Neural-network predictions (not first-principles results)

ML-r²SCAN predicts that Mn₁₂Fe₆Cu₂Si₃Sn (P3̄m1) has a shear modulus of 59 GPa.

ML-r2SCAN+rVV10, without spin-orbit coupling, averaged at 300 K, over all directions predicts that MgZnS₂ (P4̄m2) has a mean hole mass of 1.15 mₑ.